Surrogate-model predictions

Calculations on an As_Hf substitution next to magnesium substituting for hafnium in monoclinic HfO2 with ML-estimated HSE06 yield a binding energy in the neutral charge state of 2.64 eV. Calculations on Pd substituting for Si beside substitutional In on the Si sublattice in diamond cubic Si with ML-predicted HSE06 yield a binding energy (positive if they attract) (between neutral defects) of 1.21 eV. With ML-predicted HSE06, we obtain for B substituting for C next to an extra, interstitial H atom in C (Fd-3m) a neutral-state association energy of 3.61 eV. With ML-predicted HSE06, we obtain for S substituting for N and a single Cl interstitial side by side in w-AlN a stabilization energy of the pair in S_N(+1) + Cl_i(-1) → S_N–Cl_i(0) of 0.84 eV. With surrogate HSE06, we obtain for a complex of the F interstitial and K at an interstitial site at nearest-neighbour separation in α-quartz SiO2 a binding energy for E_F pinned at the conduction band's bottom of -0.13 eV. Calculations on interstitial C and Li on the Ga sublattice side by side in α-GaN with ML-HSE06 yield a binding energy evaluated at the conduction band's bottom of 0.89 eV. Calculations on a nearest-neighbor pair of a W_Zr substitution and boron on the zirconium site in HfZrO4 (Pc) (an ordered alloy) with ML-predicted HSE06 yield a pair binding energy (B_Zr(-1) + W_Zr(+2) → B_Zr–W_Zr(+1)) of 0.92 eV. With ML-HSE06, we obtain for the nearest-neighbour configuration of one Cr atom in an interstitial position and an extra Cr atom between lattice sites in monoclinic ZrO2 a binding energy (positive if they attract) (between neutral defects) of 0.87 eV. With ML-estimated HSE06, we obtain for the P_Si-Cu_i pair in 3C-SiC a binding energy (positive if they attract) (P_Si(+1) + Cu_i(-1) → P_Si–Cu_i(0)) of 0.73 eV. With surrogate HSE06, we obtain for the nearest-neighbour pair of the Mg_Zn substitutional defect and one Si atom in place of a host Zn atom in zinc-blende ZnSe a pair binding energy for a Fermi level at the conduction band's bottom of 0.2 eV. With ML-HSE06, we obtain for the B_Al-Co_i pair in theta-Al2O3 a binding energy, neutral complex from neutral partners of 0.77 eV. Calculations on the B_N-Na_i pair in bulk hexagonal BN with ML-HSE06 yield a defect-pair binding energy for B_N(-2) + Na_i(+1) → B_N–Na_i(-1) of 3.21 eV. Calculations on the Cd_Si-Ni_i pair in hafnon, HfSiO4 with estimated HSE06 yield a binding energy (positive if they attract) (between neutral defects) of 5.53 eV. With surrogate HSE06, we obtain for the 1NN complex of a single P atom replacing O with one Cu atom in place of a host Sn atom in rutile SnO2 a complex binding energy for total charge +4 of 5.62 eV.